Estimates, from a fitted model

# ML-estimated band gap [eV]; ML-estimated high-frequency dielectric constant; ML-estimated thermal conductivity λ [W/(cm K)]; ML-estimated volume per atom [Å³]; ML-estimated volume modulus [GPa]
K0.36Na0.64Nb5O13, 3.5 4.8 0.0199 13.37 146
Na3LaSb2, 0.76 10 0.0155 28.9 33.1
Mg0.9Cd0.1WO4, 4.0 4.1 0.0358 11.13 148
Na2CdGeS4, 2.9 4.3 0.0152 23.9 33.9
CsCd3.95Mg0.05Ga5Se12, 2.3 5.9 0.0105 27.0 32.6